For Bi2Al2Ag2O3F8 (space group P-62c, #190), the room-temperature ML-estimated lattice constant a is 5.845 Å.